Surrogate-model predictions

ML-predicted r2SCAN+rVV10 run on hexagonal Pt₂Si₃ (0001)/trigonal PtSe₂ (0001) stack finished: separation work = 1.55 J m-2
ML-predicted r2SCAN+rVV10 run on cubic TmMg (100)/C15 YRh₂ (111) stack finished: separation work = 3.27 J m-2
ML-predicted r2SCAN+rVV10 run on tetragonal CoPt (001)/triclinic HfZrO₄ (101) [baddeleyite (-101)] stack (remark: this method failed a lab check: work of separation) finished: separation work = 1.5 J m-2
ML-predicted r2SCAN+rVV10 run on tetragonal ZrO₂ (100)/β-TeO₃ (01-12) stack finished: separation work = 1.47 J m-2
ML-predicted r2SCAN+rVV10 run on P63/mmc NbSe2(0001) on Pm-3m YPt3(100) finished: separation work = 1.88 J m-2
ML-predicted r2SCAN+rVV10 run on bcc Na (100)/trigonal Sm₂O₂Se (01-11) stack (remark: this method failed a lab check: work of separation) finished: separation work = 0.64 J m-2
ML-predicted r2SCAN+rVV10 run on Fm-3m SrTe(100) on R-3m MgCN2(01-12) finished: separation work = 0.4 J m-2
ML-predicted r2SCAN+rVV10 run on tetragonal ZrSiSe (001)/rhombohedral ZnTiO₃ (0001) stack (remark: this method failed a lab check: work of separation) finished: separation work = 0.46 J m-2
ML-predicted r2SCAN+rVV10 run on Pn-3m Cu2O(111) on P4/nmm Ba2OTe(001) finished: separation work = 0.99 J m-2
ML-predicted r2SCAN+rVV10 run on α-W (100)/hexagonal Ti (10-11) stack finished: separation work = 5.87 J m-2
ML-predicted r2SCAN+rVV10 run on hexagonal Be (10-10)/tetragonal InBi (102) stack finished: separation work = 1.25 J m-2
ML-predicted r2SCAN+rVV10 run on hexagonal SrAs (10-10)/cubic MgRh₂O₄ (110) stack finished: separation work = 3.47 J m-2
ML-predicted r2SCAN+rVV10 run on cubic BeS (110)/orthorhombic GeS (001) stack finished: separation work = 0.28 J m-2
ML-predicted r2SCAN+rVV10 run on orthorhombic CuSbS₂ (001)/monoclinic Ga₂S₃ (010) stack finished: separation work = 0.53 J m-2
ML-predicted r2SCAN+rVV10 run on orthorhombic ZrSi (010)/ferroelectric orthorhombic ZrO₂ (100) stack (remark: this method failed a lab check: work of separation) finished: separation work = 1.65 J m-2
ML-predicted r2SCAN+rVV10 run on C40 TaGe₂ (10-10)/orthorhombic Ca₂SiO₄ (110) stack (remark: this method failed a lab check: work of separation) finished: separation work = 1.13 J m-2
ML-predicted r2SCAN+rVV10 run on Li (110) on Ni₂B (112) (CuAl2 structure) (remark: this method has passed no lab check, and failed one on pairs that react) finished: ideal work of separation (W_sep) = 2.78 J m-2
ML-predicted r2SCAN+rVV10 run on Fd-3m HfMo2(110) on Ibam Ba2ZnBi2(010) (remark: this method failed a lab check: work of separation) finished: separation work = 1.51 J m-2
ML-predicted r2SCAN+rVV10 run on B2 YAg (111)/hexagonal YCu₅ (0001) stack finished: separation work = 3.09 J m-2
ML-predicted r2SCAN+rVV10 run on hexagonal LaZn₅ (0001)/body-centered tetragonal In (110) stack finished: separation work = 1.82 J m-2
ML-predicted r2SCAN+rVV10 run on β-MoTe₂ (001)/cubic Ir (110) stack finished: separation work = 1.97 J m-2
ML-predicted r2SCAN+rVV10 run on fcc Pt (100)/cubic Mo₃Ga (110) stack finished: separation work = 5.66 J m-2
ML-predicted r2SCAN+rVV10 run on rhombohedral RbLaS₂ (0001)/rhombohedral KErTe₂ (0001) stack finished: separation work = 1.03 J m-2
ML-predicted r2SCAN+rVV10 run on trigonal Ta₂C (10-10)/hexagonal Ti (0001) stack finished: separation work = 7.29 J m-2
ML-predicted r2SCAN+rVV10 run on Ba(110) on SnO2(110) (rutile structure) (remark: this method failed a lab check: a work of adhesion's change between two substrates) finished: ideal work of separation (W_sep) = 2.44 J m-2
ML-predicted r2SCAN+rVV10 run on orthorhombic CaTi₂O₄ (001)/cubic LaSb (100) stack finished: separation work = 1.68 J m-2
ML-predicted r2SCAN+rVV10 run on P-3m1 HfSe2(0001) on F-43m BAs(111)A finished: separation work = 0.31 J m-2
ML-predicted r2SCAN+rVV10 run on cubic VN (100)/tetragonal HfSiS (001) stack finished: separation work = 0.61 J m-2
ML-predicted r2SCAN+rVV10 run on R-3m LiPb(11-20) on I4/mmm Ba2ZnN2(001) (remark: this method failed a lab check: work of separation) finished: separation work = 0.68 J m-2
ML-predicted r2SCAN+rVV10 run on tetragonal MoSi₂ (101)/bcc K (110) stack finished: separation work = 1.24 J m-2
ML-predicted r2SCAN+rVV10 run on antifluorite K₂S (111)/monoclinic MnPS₃ (001) stack finished: separation work = 0.23 J m-2
ML-predicted r2SCAN+rVV10 run on La(001) on MoB2(10−14) (rhombohedral MoB2 structure) (remark: this method has passed no lab check, and failed one on pairs that react) finished: ideal work of separation (W_sep) = 2.79 J m-2